Surrogate-model predictions

We ran ML-predicted r²SCAN+rVV10 on the hexagonal Cd(0001)/hexagonal NiSb(101̄0) interface and found that its interface separation energy is 1.11 J/m^2.
When the tetragonal FeNi(001)/perovskite Ti₃AlC(100) interface is calculated with ML-predicted r²SCAN+rVV10, the interface separation energy is 3.77 J/m^2.
We ran ML-predicted r²SCAN+rVV10 on the bcc Li(111)/rock-salt TbAs(100) interface and found that its interface separation energy is 1.44 J/m^2.
When the cubic ThN(111)/rutile RuO₂(100) interface is calculated with ML-predicted r²SCAN+rVV10, the interface separation energy is 6.24 J/m^2.
We ran ML-predicted r²SCAN+rVV10 on the cubic Nb₃Ge(100)/bcc W(100) interface and found that its interface separation energy is 5.7 J/m^2.
We ran ML-predicted r²SCAN+rVV10 on MgCO₃(101̄4) with a Ru(0001) overlayer (remark: this method failed a lab check: a work of adhesion's change between two substrates) and found that its work of interfacial separation per unit area is 0.7 J/m^2.
When Pm-3m TlBr(110) on Pnma SrHfO3(001) is calculated with ML-predicted r²SCAN+rVV10, the interface separation energy is 0.98 J/m^2.
We ran ML-predicted r²SCAN+rVV10 on the cubic LaPd₃(111)/cubic Li₂S(111) interface (remark: this method failed a lab check: work of separation) and found that its interface separation energy is 0.85 J/m^2.